Estimates for ideal, clean interfaces

crystal, theory, remark, result
film of TaN (100) [Fm-3m] on VTc (110) [Pm-3m], surrogate r2SCAN+rVV10, -, interface separation energy 3.88 J/m2
Fm-3m Mg2Sn(111) on P-62m CaAgAs(10-10), surrogate r2SCAN+rVV10, -, interface separation energy 1.22 J/m2
film of BaMgF4 (010) [Cmc21] on BaSrTi2O6 (100) [I4mm] [perovskite (110)], surrogate r2SCAN+rVV10, -, interface separation energy 0.78 J/m2
film of Ti (10-11) [P63/mmc] on Re (10-11) [P63/mmc], surrogate r2SCAN+rVV10, -, interface separation energy 5.85 J/m2
ZrSi (111)–W (110) interface, surrogate r2SCAN+rVV10, "this method has passed no lab check, and failed one on pairs that react", work of interfacial separation per unit area 4.31 J/m2
P63/mmc Ti(10-11) on P4/mmm FePt(001), surrogate r2SCAN+rVV10, -, interface separation energy 6.28 J/m2
film of SmRh (111) [Pm-3m] on NbSe2 (0001) [P63/mmc], surrogate r2SCAN+rVV10, -, interface separation energy 2.18 J/m2
film of SrMg (110) [Pm-3m] on YAg (100) [Pm-3m], surrogate r2SCAN+rVV10, -, interface separation energy 1.7 J/m2
P4/mmm PdHg(111) on Pnnm RuSb2(110), surrogate r2SCAN+rVV10, this method failed a lab check: work of separation, interface separation energy 1.91 J/m2
P63/m Nb3Se4(11-20) on I-42d SiO2(110), surrogate r2SCAN+rVV10, this method failed a lab check: work of separation, interface separation energy 1.16 J/m2
film of Au (111) [Fm-3m] on NbN (10-11) [P-6m2], surrogate r2SCAN+rVV10, -, interface separation energy 3.35 J/m2
film of SrSb2O6 (11-20) [P-31m] on PbF2 (111) [Fm-3m], surrogate r2SCAN+rVV10, -, interface separation energy 1.2 J/m2
film of BAs (110) [F-43m] on LaAlO3 (10-14) [R-3c], surrogate r2SCAN+rVV10, -, interface separation energy 1.27 J/m2
film of NdGa2 (10-12) [P6/mmm] on ThRh3 (110) [Pm-3m], surrogate r2SCAN+rVV10, -, interface separation energy 4.14 J/m2
film of Ag2F (01-11) [P-3m1] on LuRh2 (110) [Fd-3m], surrogate r2SCAN+rVV10, -, interface separation energy 2.89 J/m2
film of YGa2 (10-11) [P6/mmm] on Nb2GaC (0001) [P63/mmc], surrogate r2SCAN+rVV10, -, interface separation energy 3.55 J/m2
film of Cu (100) [Fm-3m] on AlAs (110) [F-43m], surrogate r2SCAN+rVV10, this method failed a lab check: work of separation, interface separation energy 1.68 J/m2
film of CaCl2 (110) [Pnnm] on CuInTe2 (110) [I-42d], surrogate r2SCAN+rVV10, -, interface separation energy 0.24 J/m2
Pm-3m CsAu(100) on Fm-3m MgO(100), surrogate r2SCAN+rVV10, -, interface separation energy 0.39 J/m2
P4132 Ta3Al2C(100) on Fd-3m TiW(100) [bcc (100)], surrogate r2SCAN+rVV10, -, interface separation energy 5.49 J/m2
polar orthorhombic hafnia-type ZrO2 (210)–La (001) interface, surrogate r2SCAN+rVV10, this method failed a lab check: a work of adhesion's change between two substrates, work of interfacial separation per unit area 1.66 J/m2
film of NdHg (100) [Pm-3m] on V3Sb (100) [Pm-3n], surrogate r2SCAN+rVV10, -, interface separation energy 2.86 J/m2
Si-ended La2SiO5 (010)–Zn (0001) interface, surrogate r2SCAN+rVV10, this method failed a lab check: a work of adhesion's change between two substrates, work of interfacial separation per unit area 0.51 J/m2
film of FeNi3 (110) [Pm-3m] on VH2 (110) [Fm-3m], surrogate r2SCAN+rVV10, -, interface separation energy 3.8 J/m2